Estimated by a model fitted to DFT

| Crystal | Functional | Remark | Work of separation [J m⁻²] |
|---|---|---|---|
| AlSb(111)A [F$\bar{4}$3m] on a SrCaSn(001) [Pnma] substrate | estimated r²SCAN+rVV10 | - | 1.1 |
| ZrSiS(001) [P4/nmm] on an Ag(111) [Fm$\bar{3}$m] substrate | estimated r²SCAN+rVV10 | - | 0.9 |
| Tl(0001) [P6$_3$/mmc] on a Gd$_2$BiO$_2$(101) [I4/mmm] substrate | estimated r²SCAN+rVV10 | - | 0.7 |
| FePt(001) [P4/mmm] on an YRh$_2$(111) [Fd$\bar{3}$m] substrate | estimated r²SCAN+rVV10 | - | 3.6 |
| NiSi(001) [Pnma] on a Nb$_2$Se$_3$(10$\bar{1}$) [P2$_1$/m] substrate | estimated r²SCAN+rVV10 | - | 1.3 |
| MoO$_2$(101) [P4$_2$/mnm] on an As(0001) [R$\bar{3}$m] substrate | estimated r²SCAN+rVV10 | - | 0.7 |
| Ta$_4$AlC$_3$(0001) [P6$_3$/mmc] on a RuAl$_2$(001) [Fddd] substrate | estimated r²SCAN+rVV10 | this method failed a lab check: work of separation | 4.4 |
| CuCrO$_2$(1$\bar{1}$02) [R$\bar{3}$m] on a PbSe(100) [Fm$\bar{3}$m] substrate | estimated r²SCAN+rVV10 | - | 0.7 |
| TiGa$_3$(001) [I4/mmm] on a Ca$_2$Ta$_2$O$_7$(100) [Fd$\bar{3}$m] substrate | estimated r²SCAN+rVV10 | this method failed a lab check: work of separation | 1 |
| P213 PdGa(100) on I-42d SiO2(100) | estimated r²SCAN+rVV10 | this method failed a lab check: work of separation | 1.6 |
| Pb(100) [Fm$\bar{3}$m] on a NiAl(110) [Pm$\bar{3}$m] substrate | estimated r²SCAN+rVV10 | - | 1.6 |
| RbSmO$_2$(0001) [R$\bar{3}$m] on a GdVO$_4$(100) [I4$_1$/amd] substrate | estimated r²SCAN+rVV10 | - | 0.5 |
| Ta$_3$AlC$_2$(0001) [P6$_3$/mmc] on a SrO(100) [Fm$\bar{3}$m] substrate | estimated r²SCAN+rVV10 | this method failed a lab check: work of separation | 1.1 |
| K$_2$S$_3$(110) [Cmc2$_1$] on a Li$_3$PO$_4$(100) [Pnma] substrate | estimated r²SCAN+rVV10 | - | 0.3 |
| LiO(10$\bar{1}$0) [P6$_3$/mmc] on a CaSc$_2$O$_4$(100) [Pnma] substrate | estimated r²SCAN+rVV10 | - | 1 |
| ScNi$_2$(100) [Fd$\bar{3}$m] on a Na$_4$OI$_2$(001) [I4/mmm] substrate | estimated r²SCAN+rVV10 | this method failed a lab check: work of separation | 0.6 |